Machine-learning estimates for real and hypothetical materials.

[ML-r²SCAN] amorphous 71.5SnO2-13.9In2O3-7.3Ga2O3-7.3SiO2 (mol%) (remark: a learned potential made the glass): static dielectric constant = 14.1
[ML-r²SCAN] amorphous Si55N34Ni7H4 at 2.424 g/cm³ (remark: a learned potential made the glass): static dielectric constant = 12.0
[ML-r²SCAN] amorphous Al59Mg41 oxynitride with 18% N (remark: a learned potential made the glass): static dielectric constant = 9.3
[ML-r²SCAN] a-Si0.76Ca0.24O1.631N0.086 (remark: a learned potential made the glass): static dielectric constant = 6.28